Crystal	Functional	Remark	Electron barrier [eV]
CuSe2 on O-terminated diamond(001)	ML-r²SCAN with HSE06 band edges	this method failed a lab check	2.4
Mo2N on top of Ge(001)	ML-r²SCAN with HSE06 band edges	this method failed a lab check	0.6
Mg2Cu on top of ZnTe(110)	ML-r²SCAN with HSE06 band edges	this method failed a lab check	0.9
Zr2Pd on top of AlN(000-1)	ML-r²SCAN with HSE06 band edges	this method failed a lab check	1.3
TiCu2Al on top of Si(001)	ML-r²SCAN with HSE06 band edges	this method failed a lab check	0.3
YCu5 on top of CdZnTe2(110)	ML-r²SCAN with HSE06 band edges	this method failed a lab check	0.3
Ni3B on ZnO(0001)	ML-r²SCAN with HSE06 band edges	this method failed a lab check	-0.1
NbPtSi on β-Ga2O3(100)	ML-r²SCAN with HSE06 band edges	this method failed a lab check	0.4
ZrNi2Si2 on top of AlGaN2(10-10)	ML-r²SCAN with HSE06 band edges	this method failed a lab check	1.4
Au2Bi on top of InGaAs2(001)	ML-r²SCAN with HSE06 band edges	this method failed a lab check	0.0
HfGa2 on top of ZnO(0001)	ML-r²SCAN with HSE06 band edges	this method failed a lab check	-1.0
TiCu2Al on InGaP2(110)	ML-r²SCAN with HSE06 band edges	this method failed a lab check	0.7
CaPb3 on 4H-SiC(000-1)	ML-r²SCAN with HSE06 band edges	this method failed a lab check	2.5
Y3Ge5 on top of O-terminated diamond(001)	ML-r²SCAN with HSE06 band edges	this method failed a lab check	3.7
Hf2Pd on top of c-BN(001)	ML-r²SCAN with HSE06 band edges	this method failed a lab check	3.0
RuAl on top of ZnO(0001)	ML-r²SCAN with HSE06 band edges	this method failed a lab check	-0.6